Surrogate-model predictions for materials that may not exist (not first-principles results):

monoclinic FrRb₂HgF₆ [No. 14] by ML-r2SCAN meta-GGA → predicted band gap 0.4 eV